Estimates for ideal, clean interfaces

ML-predicted r2SCAN+rVV10 predicts that I-42d CuPN2(110) on R-3m LaCuO2(01-12) has a work per unit area to separate the interface into two free surfaces of 1.52 J/m².

ML-predicted r2SCAN+rVV10 predicts that P63/m Nb3S4(10-10) on I4mm Pb2ZrTiO6(100) [perovskite (110)] (remark: this method failed a lab check: work of separation) has a work per unit area to separate the interface into two free surfaces of 1.54 J/m².